Estimates from a network trained on simulations for possibly hypothetical materials (not simulated directly):

Task: estimate the ML-HSE06 hybrid DFT result for the SrB₂S₃O₁₃(111) surface (Pnma, orthorhombic) (from the bulk band edges).
Answer: VBM depth below vacuum 9.81 eV

Task: estimate the ML-r2SCAN meta-GGA result for MgNiPdO4 (Imma).
Answer: predicted Eg 0.36 eV